## Re (0001) deposited on Sr2TiO4 (001)
ML-r2SCAN+rVV10 with HSE06 band edges results
ΦBn: 0.31 eV

## Sb(0001) on Sc2Si2O7(111) (thortveitite structure)
ML-r2SCAN+rVV10 with HSE06 band edges results
ΦBn: 2.65 eV